Estimates for ideal, clean interfaces

MoP (10-10) deposited on Mg2Ge (110) by ML-predicted r2SCAN+rVV10 (remark: this method failed a lab check: work of separation) => work of separation 1.7 J/m2
Pt2B (10-10) deposited on LiF (100) by ML-predicted r2SCAN+rVV10 (remark: this method failed a lab check: work of separation) => work of separation 0.5 J/m2
Cu3Al (001) deposited on AgAlS2 (110) by ML-predicted r2SCAN+rVV10 (remark: this method failed a lab check: work of separation) => work of separation 1.4 J/m2
PtAl (110) deposited on Ni3C (01-12) by ML-predicted r2SCAN+rVV10 => work of separation 3.7 J/m2
NbP (001) deposited on PtIn2 (110) by ML-predicted r2SCAN+rVV10 => work of separation 3.2 J/m2
NbPd3 (112) deposited on SrTl (110) by ML-predicted r2SCAN+rVV10 => work of separation 2.4 J/m2
hexagonal NbN (10-10) deposited on FePt (100) by ML-predicted r2SCAN+rVV10 => work of separation 2.9 J/m2
TiRu (110) deposited on RbNdO2 (10-14) by ML-predicted r2SCAN+rVV10 (remark: this method failed a lab check: work of separation) => work of separation 1.2 J/m2